Output of a DFT surrogate (not calculations)

[ML-r2SCAN+rVV10] BaSrGa2Se5 (Pca21), neutral Sr vacancy, Sr-rich: formation energy E_f = 6.9 eV
[ML-r2SCAN] Ag3AsO4 (C2/c), neutral O vacancy, O-rich: formation energy E_f = 1.8 eV
[ML-r2SCAN] scandium bismuth nitride (Sc2BiN) (P4/nmm, no. 129), neutral N vacancy (VN), N-rich: formation energy E_f = 4.3 eV
[ML-r2SCAN] intermetallic Y3Ag3Ga8 (Immm, no. 71), neutral Y vacancy (VY), Y-rich: formation energy E_f = 2.8 eV
[ML-r2SCANh] BPaO4 (P2/c, no. 13), neutral O vacancy (VO), O-rich: formation energy E_f = 5.5 eV
[ML-r2SCAN] calcium titanium nitride (CaTi3N4) (R-3m, no. 166), neutral N vacancy (VN), N-rich: formation energy E_f = 3.1 eV
[ML-r2SCAN+rVV10] In2GaGeTe5 (I4/mcm, no. 140), neutral Te vacancy (VTe), Te-rich: formation energy E_f = 1.1 eV
[ML-r2SCAN+U] barium manganese oxide (Ba5Mn5O13) (P4/m, no. 83), neutral Mn vacancy (VMn), Mn-rich: formation energy E_f = 5.7 eV
[ML-r2SCAN+rVV10] Hg5Ga2Te8 (I-4m2), neutral Te vacancy, Te-rich: formation energy E_f = 1.4 eV
[ML-r2SCAN+rVV10] SnBi6Sb2Se (R3m, no. 160), neutral Sn vacancy (VSn), Sn-rich: formation energy E_f = 0.8 eV
[ML-r2SCAN+U] GeSb12O20 (I23, no. 197), neutral O vacancy (VO), O-rich: formation energy E_f = 3.0 eV
[ML-r2SCAN] Y3HfZr3GaC4 (R3m, no. 160), neutral C vacancy (VC), C-rich: formation energy E_f = 2.5 eV
[ML-HSE06] Li2Mg2ZnGeS6 (P-1, no. 2), neutral S vacancy (VS), S-rich: formation energy E_f = 2.1 eV
[ML-r2SCAN] GaSi2O4(AsO4) (P32), neutral O vacancy, O-rich: formation energy E_f = 2.5 eV
[ML-r2SCAN] lithium silver niobium oxide (LiAg3Nb4O12) (R3c, no. 161), neutral O vacancy (VO), O-rich: formation energy E_f = 4.3 eV
[ML-r2SCAN] magnesium titanium nitride (Mg11Ti18N8) (P-6m2, no. 187), neutral Ti vacancy (VTi), Ti-rich: formation energy E_f = 2.2 eV